Machine-learning estimates, not calculations

When the Co_i-Si_i complex in diamond cubic Si (Fd-3m) is calculated with estimated HSE06, the binding energy (positive if they attract) (Fermi level at the valence band's top) is -0.28 eV.
We ran ML-predicted HSE06 on a cobalt atom at an interstitial site paired with a copper atom at an interstitial site in monoclinic HfO2 (P21/c) and found that its binding energy of the +5 complex is -1.02 eV.
We ran estimated HSE06 on Sb at a site normally held by Ga immediately neighbouring Mn occupying one Ga site in wurtzite GaN and found that its binding energy of the complex formed via Mn_Ga(0) + Sb_Ga(+2) → Mn_Ga–Sb_Ga(+2) is 0.18 eV.